Rough figures, taken from calculations and perturbed at random

At the approximate r²SCAN level, Pt_i migration in O3Sc2 (#206) (bixbyite, neutral charge state) shows an E_m (3D) of 0.94 eV.
According to approximate HSE, vacancy-assisted diffusion of substitutional In on Al sites in AlAs (#216) (zinc-blende, 3- charge state) has an E_m (3D) of 1.87 eV.